At the ML-r2SCAN+U level, orthorhombic Mg2InO4 (Pna21) shows a shear modulus of 61 GPa.
At the ML-r²SCAN level, Mg16Ga7Ge8Pd (Pm) shows a shear modulus of 31 GPa.
At the ML-RPBE level, a (331)-oriented cubic Co2CuGe surface (Fm-3m) shows an adsorption energy of C by RPBE of 1.8 eV.
At the ML-r2SCAN+rVV10 level, tetragonal BaY2Hf4Te12 (I422) shows a hole mass of 0.4 m_e.
According to ML-r2SCAN+rVV10, W2S5 (R3m) has an estimated band gap of 1.1 eV.
According to ML-r2SCAN+rVV10, the (210) surface of MnPd4PtP (P4/mmm) has a surface energy of 1.9 J/m².
At the ML model of a dielectric-dependent hybrid + SOC level, SrZrO3/Ba0.5Sr0.5Zr0.25Sn0.75O3 on SrTiO3(001) (remark: this method failed a lab check) shows a hole barrier from the first layer into the second of 0.3 eV.
At the ML-HSE06 + SOC level, GaP/MgS on GaAs(001) (remark: this method failed a lab check) shows a hole barrier from the first layer into the second of 2.2 eV.
At the ML-RPBE level, a (311)-oriented orthorhombic Pd4Hg5Sb surface (Cmmm) shows an adsorption energy of H by RPBE of 0.2 eV.
At the ML-r²SCAN level, monoclinic In2IrN3 (Cm) shows a shear modulus of 61 GPa.
According to ML-r²SCAN, tetragonal InGaSn2Pt12 (P4/mmm) has an estimated band gap of 0.0 eV.
According to ML-r²SCAN, a (11-21)-oriented trigonal Zn2CuB4P5 surface (P3m1) has a surface energy of 1.0 J/m².